Estimated by a model fitted to DFT

crystal & functional & remark & ideal work of separation [J/m^2] \\
\hline
Ge(110) [Fd-3m] covered by Bi$_2$O$_2$Se(112) [I4/mmm] & ML-predicted r2SCAN+rVV10 & - & 0.9 \\
Pt$_2$Si(101) [I4/mmm] covered by ZrGe(010) [Pnma] & ML-predicted r2SCAN+rVV10 & - & 2.9 \\
P-3m1 Ti2O(10-10) on Fd-3m MgCu2(100) & ML-predicted r2SCAN+rVV10 & - & 3.6 \\
Ir(111) [Fm-3m] covered by YSi$_2$(11-20) [P6/mmm] & ML-predicted r2SCAN+rVV10 & - & 3.9 \\
Ge(100) [Fd-3m] covered by WSi$_2$(001) [I4/mmm] & ML-predicted r2SCAN+rVV10 & this method failed a lab check: work of separation & 2.1 \\
CuAu(001) [P4/mmm] covered by HoTl(100) [Pm-3m] & ML-predicted r2SCAN+rVV10 & - & 3.5 \\
Th$_3$N$_4$(0001) [R-3m] covered by Cd(0001) [P6$_3$/mmc] & ML-predicted r2SCAN+rVV10 & this method failed a lab check: work of separation & 0.7 \\
AgInSe$_2$(101) [I-42d] covered by Ag$_5$SbS$_4$(110) [Cmc2$_1$] & ML-predicted r2SCAN+rVV10 & - & 0.5 \\
CsBr(100) [Pm-3m] covered by SnS$_2$(0001) [P-3m1] & ML-predicted r2SCAN+rVV10 & - & 0.2 \\
Fm-3m BaS(100) on Pnma BeAl2O4(010) & ML-predicted r2SCAN+rVV10 & - & 1.3 \\
P42/nmc HfO2(100) on Fd-3m C(100) & ML-predicted r2SCAN+rVV10 & - & 1.4 \\
ZnF$_2$(101) [P4$_2$/mnm] covered by GeSe(001) [Pnma] & ML-predicted r2SCAN+rVV10 & - & 0.3 \\
Fm-3m Ir(110) on R-3c NdAlO3(10-14) & ML-predicted r2SCAN+rVV10 & this method failed a lab check: work of separation & 2.1 \\
CdSe(11-20) [P6$_3$mc] covered by NdPdBi(110) [F-43m] & ML-predicted r2SCAN+rVV10 & - & 1 \\
Li$_2$S(111) [Fm-3m] covered by Nb$_3$Ge(111) [Pm-3n] & ML-predicted r2SCAN+rVV10 & this method failed a lab check: work of separation & 1.6 \\
NdOBr(001) [P4/nmm] covered by Zn$_3$P$_2$(001) [P4$_2$/nmc] & ML-predicted r2SCAN+rVV10 & - & 0.4 \\